The ML-estimated melting point of NbCr3P3 takes the value 1700 K.
The ML-estimated melting point of K11Tl6F29 takes the value 790 K.
The ML-estimated melting point of Rb2CeCl6 takes the value 610 K.